Calculated results with some random noise added

When Zn on the Al site beside a C_O substitution in α-Al2O3 is calculated with approximate HSE06, the stabilization energy of the pair in C_O(+3) + Zn_Al(-1) → C_O–Zn_Al(+2) is 1.95 eV.

We ran approximate HSE06 on an extra H atom between lattice sites adjacent to the Sn_Ge substitutional defect in SiGe, ordered as zinc blende (the real alloy is random) (remark: Sn_Ge(0) can rearrange into a lower defect) and found that its binding energy (Fermi level at the conduction band's bottom) is 0.05 eV.

We ran approximate HSE06 on a complex of S at a site normally held by O and a vacant O site at nearest-neighbour separation in monoclinic Ga2O3 and found that its energy lowering upon pairing, S_O(0) + v_O(+2) → S_O–v_O(+2) is 0.39 eV.

When one Al atom in place of a host Si atom immediately neighbouring B at a site normally held by C in 4H-SiC (space group P63mc) is calculated with approximate HSE06, the binding energy of the complex formed via Al_Si(-1) + B_C(-1) → Al_Si–B_C(-2) is -0.58 eV.

We ran approximate HSE06 on Ge on Si's site next to a vacancy of Si in diamond cubic Si (space group Fd-3m) and found that its binding energy with pair and constituents neutral is 0.63 eV.

When the Ti_Hf-O_i complex in monoclinic HfO2 (space group P21/c) is calculated with approximate HSE06, the binding energy (positive if they attract) (between neutral defects) is 0.26 eV.

When a single O vacancy and the V_O defect side by side in rhombohedral LaAlO3 is calculated with approximate HSE06, the binding energy evaluated at mid-gap is -0.07 eV.

When the Mg_B-V_B pair in h-BN is calculated with approximate HSE06 (remark: Mg_B–v_B(-4) may not be converged; Mg_B–v_B can rearrange into a lower defect; v_B(-3) may not be converged; v_B can rearrange into a lower defect), the binding energy when E_F lies at the conduction band's bottom is 0.17 eV.

When a V_O vacancy next to a H_i interstitial in hafnon, HfSiO4 is calculated with approximate HSE06, the E(-2/-3) − E_VBM is 7.02 eV.

We ran approximate HSE06 on Sn substituting for C as a nearest neighbour of O at a site normally held by C in C (space group Fd-3m) and found that its energy lowering upon pairing, O_C(+2) + Sn_C(0) → O_C–Sn_C(+2) is 2.97 eV.

When the 1NN complex of an extra F atom between lattice sites with a single Mg atom replacing Si in quartz (SiO2) (space group P3221) is calculated with approximate HSE06 (remark: Mg_Si–F_i(0) can rearrange into a lower defect; Mg_Si–F_i(-1) can rearrange into a lower defect; Mg_Si–F_i can rearrange into a lower defect), the transition level above valence band (0/-1) is 1.81 eV.

We ran approximate HSE06 on In replacing a Ga atom paired with a vacancy on the Ga site in wurtzite GaN (remark: In_Ga–v_Ga can rearrange into a lower defect) and found that its energy gain upon In_Ga(0) + v_Ga(-3) → In_Ga–v_Ga(-3) is 0.03 eV.

We ran approximate HSE06 on In on Sn's site next to interstitial H in rutile SnO2 (space group P42/mnm) and found that its binding energy (Fermi level at the conduction band's bottom) is 0.61 eV.

When an O vacancy in HfZrO4 (space group Pc) (an ordered alloy) is calculated with approximate HSE06, the ε(+2/+1) measured down from the conduction band edge is 1.76 eV.

When F on O's site next to N on O's site in rutile GeO2 is calculated with approximate HSE06, the ε(+1/0) − E_V is 0.85 eV.

When the +2 state of mobile interstitial Cu in tetragonal SrTiO3 (unpaired electrons: 1) is calculated with approximate r2SCAN, the kinetic barrier to long-range diffusion (in all three dimensions) is 1.8 eV.

We ran approximate HSE06 on interstitially diffusing K carrying total charge +1 in SnO (tetragonal) and found that its migration enthalpy (within the (0 0 1) plane) is 0.55 eV.

We ran approximate HSE06 on the Ca_Y substitutional defect adjacent to Ge at a site normally held by Y in bixbyite Y2O3 and found that its binding energy (positive if they attract) (Ca_Y(0) + Ge_Y(+1) → Ca_Y–Ge_Y(+1)) is 0.84 eV.

When an empty O lattice site immediately neighbouring a single O vacancy in rutile TiO2 (space group P42/mnm) is calculated with approximate HSE06 (remark: sensitive to the host's soft mode; v_O–v_O(+4) may not be converged), the +4/0 thermodynamic level (from VBM) is 3.13 eV.

When Hf on In's site next to N on O's site in c-In2O3 is calculated with approximate HSE06, the association energy for Hf_In(+1) + N_O(0) → Hf_In–N_O(+1) is -0.17 eV.

When a Hf_Al substitution next to an extra, interstitial N atom in wurtzite AlN is calculated with approximate HSE06, the defect-pair binding energy for Hf_Al(+1) + N_i(0) → Hf_Al–N_i(+1) is 0.58 eV.

We ran approximate r2SCAN on the Ca interstitial in charge state +2 in MgO (rock-salt) (remark: r2SCAN's barrier changed by -0.37 eV from the smaller supercell to the larger, so it may not be converged in the cell's size; In r2SCAN a form with the displaced host atom further from the guest, or the host further rearranged, lies up to 0.2 eV below the lowest compact form) and found that its activation energy for migration (in all three dimensions) is 2.13 eV.

We ran approximate HSE06 on a complex of an Al_Si substitution and Ge substituting for Si in beta-Si3N4 (space group P63/m) (remark: Al_Si–Ge_Si(-3) has rearranged away from the named sites; some electrons of Al_Si–Ge_Si(-3) may be the host's own) and found that its ε(-1/-3) − E_V is 5.53 eV.

When Mn migration by the vacancy mechanism in Rh (space group Fm-3m) (fcc, on Rh's site, paired with a vacancy of Rh) is calculated with approximate r2SCAN, the kinetic barrier to long-range diffusion (in all three dimensions) is 2.14 eV.